La₂O₂Se (space group P-3m1, no. 164), La monovacancy
functional: ML-DD-RSH-CAM
remark: further charges may be stable
transition level above valence band (+1/0): 0.94 eV